Output of a DFT surrogate for possibly hypothetical materials.

ML-r2SCAN+U predicts that tetragonal CuMnTeO$_{6}$ [P4$_{2}$nm, #102] has a specific heat c$_{v}$ at 298 K of 0.49 kJ/(kg K).

ML-r2SCAN+rVV10 predicts that Fm-3m SrTe(100) on I41/a ZrSiO4(001) has an interface dipole of -0.3 eV.

ML-r2SCAN+U gives trigonal CsNi$_{2}$CoO$_{6}$(0001) [P-31m, #162] a predicted band gap energy at the crystal face of 1.4 eV.

ML-r²SCAN predicts that Sc7Co2SiPd [Immm] has a daylight transmission at 10 nm thickness of 24 %.